an ML model of the study of a defect (r²SCAN, against HSE06's band edges) predicts that a Ni_Ag center in Ag2GeS4Zn [I-42m] (remark: further charges may be stable) has a formation energy of the defect with the Fermi level at mid-gap, under growth conditions that favour it of 0.65 eV. ML-HSE06 predicts that FePd2S2 [Ibam] has an estimated band gap of 0.00 eV. ML-r2SCAN predicts that K4SiO4 (potassium orthosilicate) [P-1] has a hole effective mass mh* of 13.7 mₑ. ML-r2SCAN predicts that AlCo2InO6 [Cc] has a hole effective mass mh* of 5.7 mₑ. ML-HSE06 predicts that PrAlO3 (praseodymium aluminate) [Pm-3m] has an ε∞ of 4.22. ML-HSE06 + spin-orbit coupling predicts that the aluminum arsenide–Al0.8125In0.1875As heterointerface on a (001) InP substrate (remark: this method failed a lab check) has a conduction band offset (In0.1875Al0.8125As relative to AlAs) of 0.15 eV. an ML model of a dielectric-dependent hybrid + spin-orbit coupling gives the β-Al1.25In0.25Ga0.5O3–β-AlGa0.5In0.5O3 heterointerface on a (010) β-In0.25Ga1.75O3 substrate (remark: this method failed a lab check) a conduction band offset (β-AlIn0.5Ga0.5O3 relative to β-Al1.25In0.25Ga0.5O3) of -0.63 eV. ML-r2SCAN predicts that BaSrCa4YNb3O15 [P42/n] has a shear elastic modulus of 75 GPa. ML-r²SCAN+rVV10 with HSE06 band edges predicts that zinc telluride (111)A [F-43m] on a zinc sulfide (110) [F-43m] substrate has a valence band offset (ZnTe relative to ZnS) of 1.43 eV. ML-r²SCAN+rVV10 predicts that C8H10N8O4Zn2 [C2/c] has a hole effective mass mh* of 10.0 mₑ. ML-r²SCAN+rVV10 with HSE06 band edges gives copper tantalum telluride (100) [P-43m] on a LaCuO2(01-12) [R-3m] substrate a valence band offset (Cu3TaTe4 relative to LaCuO2) of 0.93 eV. ML-HSE06 predicts that a Sb_Ge center in GeMoO6Ti [P-1] (remark: further charges may be stable) has an ε(+1/0) − Ev of 1.59 eV. ML-r2SCAN predicts that the (0 1 0) face of Cd3O2Pd15S [Pm] has a WF of 4.91 eV. ML-r²SCAN with hybrid band edges predicts that a-Sc2O3 in contact with tungsten diselenide monolayer (remark: a learned potential made the glass; this method failed a lab check) has a conduction band offset (Sc2O3 relative to WSe2) of 2.01 eV. ML-r²SCAN on a learned potential's paths predicts that migration of the O vacancy in SiO2 (silica) [P42/mnm] (ion charge: -2, path: the easiest) has an activation barrier for hopping of 2.20 eV. ML-r2SCAN predicts that Ti74Co23Nb3 glass (remark: a learned potential made the glass; the modulus is about 15% above a fully relaxed glass's) has a Young's modulus of elasticity of 98 GPa. ML-HSE06 predicts that C6H18Si2Te [C2/c] has an estimated band gap of 4.60 eV. ML-HSE06 predicts that Cu6Ge2Fe [P-62m] has an estimated band gap of 0.00 eV. ML-r2SCAN predicts that the (10-12) face of Bi2Ni3Si [P63/mmc] has a specific surface energy of 0.65 J m⁻². ML-HSE06 gives Bi2GeO5 [C2/c] an ε∞ of 4.51. ML-r2SCAN predicts that C3Na3O9Y [Ama2] has a low-frequency dielectric constant of 7.3. ML-r²SCAN with HSE06 band edges gives a Mn_W center in N3WY [P21/m] (remark: further charges may be stable) an ε(0/-1) − Ev of 1.12 eV. ML-r2SCAN predicts that BeMgTe4Zn2 [P1] (remark: without LO-TO splitting) has a highest-frequency Γ mode without LO–TO splitting of 416 cm-1. ML-r2SCAN predicts that CsCuLa2Se4 [Cmcm] has a direction-averaged phonon thermal conductivity of the isotopically pure crystal at room temperature from the Boltzmann transport equation with r2SCAN of 1.65 W m-1 K-1.